Surrogate-model predictions

BaSb2O6(10-11)/CdCN2(01-12) interface by ML-r²SCAN+rVV10 → ideal work of separation (W_sep) 0.91 J/m^2
TbZn(100)/Ti3AlC(111) interface by ML-r²SCAN+rVV10 → ideal work of separation (W_sep) 3.32 J/m^2
CuPd(110) on Ta2B(101) by ML-r²SCAN+rVV10 (remark: this method has passed no lab check, and failed one on pairs that react) → separation work 4.56 J/m^2
NiSb2(010)/GeF2(100) interface by ML-r²SCAN+rVV10 (remark: this method failed a lab check: work of separation) → ideal work of separation (W_sep) 0.5 J/m^2
Bi2Ru2O7(100)/Ca3VN3(100) interface by ML-r²SCAN+rVV10 (remark: this method failed a lab check: work of separation) → ideal work of separation (W_sep) 2.05 J/m^2
ZrGe(001)/Pt2Si(112) interface by ML-r²SCAN+rVV10 → ideal work of separation (W_sep) 2.65 J/m^2
Cu(100)/NbTe2(10-1) interface by ML-r²SCAN+rVV10 → ideal work of separation (W_sep) 1.18 J/m^2
TmTl(111)/MoSi2(001) interface by ML-r²SCAN+rVV10 → ideal work of separation (W_sep) 2.61 J/m^2
Nb6C5(110)/BP(110) interface by ML-r²SCAN+rVV10 (remark: this method failed a lab check: work of separation) → ideal work of separation (W_sep) 2.91 J/m^2
P63/mmc Zr2InN(0001) on P3121 GeO2(10-10) by ML-r²SCAN+rVV10 (remark: this method failed a lab check: work of separation) → ideal work of separation (W_sep) 4.27 J/m^2
YAg(110)/VH2(111) interface by ML-r²SCAN+rVV10 → ideal work of separation (W_sep) 2.08 J/m^2
Fm-3m Cu(100) on P63/mmc NiAs(10-10) by ML-r²SCAN+rVV10 → ideal work of separation (W_sep) 2.32 J/m^2